Estimated by a model fitted to DFT

Within ML-estimated HSE06, interstitial C next to interstitial vanadium (V, which isn't a vacancy) in diamond cubic Si (space group Fd-3m) is found to have a pairing energy for Fermi level at the valence band maximum (> 0 is attractive) of 1.32 eV.
A nitrogen–iron defect pair (N_O–Fe_i) in ZnGaInO4 (space group P2/m, monoclinic) (an ordered alloy) was studied in ML-estimated HSE06, where its pairing energy for neutral defects (> 0 is attractive) equals 1.52 eV.